* InP/GaAs0.375Sb0.625 on GaAs(001): ML-HSE06+SOC (remark: this method failed a lab check) electron barrier from InP into GaAs0.375Sb0.625 0.33 eV
* Mg2SrSe3 [P-3m1, trigonal], vacant selenium site: ML-DD-RSH-CAM (remark: further charges may be stable) trap level E_t − E_v (+/0) 2.66 eV
* AuLa2Ge [Pm, monoclinic]: ML-r2SCAN estimated band gap E_g 0.00 eV
* In2CaGe [P4/mmm, tetragonal]: an ML model of the bands' velocities (r2SCAN, with PBEsol's spin-orbit correction) r2SCAN plasma frequency 7.12 eV
* (1 0 1)-oriented PrFe(CN)6·4H2O surface [Cmcm, orthorhombic]: ML-r2SCAN+rVV10 (remark: 4f levels left out) ionization energy 6.42 eV
* TmVO4 [Pbca]: ML-HSE06 (remark: without LO-TO splitting) ω_max(Γ) 957 cm-1
* silicon yttrium magnesium oxynitride glass (Si0.88Y0.09Mg0.03O0.903N0.681): ML-r2SCAN+rVV10 (remark: a learned potential made the glass) elastic modulus (E) 140 GPa
* Sc2Rh2NiIn6 [P4/mmm]: ML-r2SCAN ΔH_f -0.48 eV per atom
* AlGaOx glass (Al:Ga = 66:34): ML-r2SCAN+rVV10 (remark: a learned potential made the glass) per-atom formation energy -2.79 eV per atom
* a-Lu2O3 on a Si substrate: ML-r2SCAN with hybrid band edges (remark: a learned potential made the glass; this method failed a lab check) conduction-band offset ΔE_c (Lu2O3 minus Si) 1.61 eV
* ThCsTe4 [P4/nbm, tetragonal]: ML-r2SCAN+rVV10 incompressibility 26.9 GPa
* interface of In0.625Ga0.375As0.8125P0.1875 with InGaP (18.75% In) (substrate: GaAs(110)): ML-HSE06+SOC (remark: this method failed a lab check) hole barrier from In0.625Ga0.375As0.8125P0.1875 into In0.1875Ga0.8125P 0.57 eV
* CdHg3S4 [I-42m, tetragonal], holmium dopant on a mercury site: ML-HSE06 (remark: further charges may be stable; 4f levels left out) trap level E_t − E_v (+/0) 0.80 eV
* W16Al7GaO44 [P1, triclinic]: ML-r2SCANh ΔH_f -2.37 eV per atom
* AlNiFrBr6 [P-1, triclinic]: ML-r2SCAN estimated band gap E_g 1.91 eV
* interface of InAs with In0.5Al0.5As0.375P0.625 (substrate: InP(001)): ML-HSE06+SOC (remark: this method failed a lab check) electron barrier from InAs into In0.5Al0.5As0.375P0.625 0.92 eV
* amorphous Zr69Ba31 oxide: ML-r2SCAN+rVV10 (remark: a learned potential made the glass) mass per unit volume 5.31 g cm⁻³
* GaSe(0001) (P6_3/mmc) grown on CaUO4(11-20): ML-r2SCAN+rVV10 with HSE06 band edges hole barrier from GaSe into CaUO4 1.10 eV
* ScSb(100) contact to Mg2Sn(111): ML-r2SCAN+rVV10 with HSE06 band edges (remark: this method failed a lab check) barrier height Φ_Bn 0.27 eV
* carborundum [P6_3mc, hexagonal], germanium dopant on a silicon site: an ML model of the study of a defect (r2SCAN, against HSE06's band edges) (remark: further charges may be stable) defect formation energy for a midgap Fermi level, minimized over the allowed atomic chemical potentials 0.81 eV
* (0 1 0)-oriented Ca2Sr3Cl5F5 surface [C2/m, monoclinic], from the bulk band edges: ML-HSE06 ionization energy 7.84 eV
* Cu(Br) alloy at 550 K: ML-r2SCAN segregation free energy at grain boundaries (ΔF_seg) -1.14 eV
* LaOS(110) covered by SrAg5(0001): ML-r2SCAN+rVV10 (remark: this method failed a lab check) ideal work of separation (W_sep) 1.03 J/m^2
* RhScGe [Pnma, orthorhombic]: ML-r2SCAN shear modulus μ 68 GPa